Machine-learning estimates, not calculations

compound, theory, remark, result
Fm-3m TiC(100)/P6₃/mmc V₂AlC(0001), ML-predicted r2SCAN+rVV10, -, separation work 4.26 J m-2
Pm-3m Cu₃Au(111)/P6/mmm LaZn₅(0001), ML-predicted r2SCAN+rVV10, -, separation work 3.09 J m-2
Co(0001) on Al2SiO5(101) (andalusite structure), ML-predicted r2SCAN+rVV10, this method failed a lab check: a work of adhesion's change between two substrates, ideal work of separation (W_sep) 0.98 J m-2
Fd-3m YPt₂(110)/I-42m Cu₂ZnGeS₄(001), ML-predicted r2SCAN+rVV10, this method failed a lab check: work of separation, separation work 1.87 J m-2
Fm-3m Pd(100) on R-3c IrF3(10-11), ML-predicted r2SCAN+rVV10, this method failed a lab check: work of separation, separation work 1.8 J m-2
Fm-3m PtIn₂(111)/P6₃mc Ru₇B₃(10-10), ML-predicted r2SCAN+rVV10, -, separation work 2.87 J m-2
Pbcn FeAl3Si2(100) on Fm-3m TaC(100), ML-predicted r2SCAN+rVV10, -, separation work 1.77 J m-2
Fd-3m LaRh2(111) on R-3c Ni3C(10-14), ML-predicted r2SCAN+rVV10, -, separation work 3.31 J m-2
R-3m PtCoO₂(11-20)/Fm-3m ErSb(100), ML-predicted r2SCAN+rVV10, -, separation work 2.37 J m-2
Fm-3m Mg₂Si(111)/F-43m ZnSe(111)A, ML-predicted r2SCAN+rVV10, -, separation work 1.03 J m-2
P4₂/mnm ZnF₂(110)/P2₁2₁2₁ Ag₂GeO₃(001), ML-predicted r2SCAN+rVV10, -, separation work 1.17 J m-2
Fm-3m Au(110)/Fm-3m PbTe(100), ML-predicted r2SCAN+rVV10, this method failed a lab check: work of separation, separation work 1.21 J m-2
Fm-3m NaH(100)/R-3m CaGa₂As₂(11-20), ML-predicted r2SCAN+rVV10, -, separation work 0.49 J m-2
Fd-3m Si(110)/P2₁/m HfSe₃(001), ML-predicted r2SCAN+rVV10, -, separation work 0.76 J m-2
Fm-3m ThN(100) on Im-3m W(110), ML-predicted r2SCAN+rVV10, -, separation work 2.76 J m-2
P4₂/mnm IrO₂(110)/P6₃/mmc Ru(10-10), ML-predicted r2SCAN+rVV10, -, separation work 3.13 J m-2